Machine-learning estimates, not calculations

Crystal	Method	Remark	W_sep [J m⁻²]
NbC(100)/ZnO(10-10)	ML-r2SCAN+rVV10	this method failed a lab check: work of separation	1.42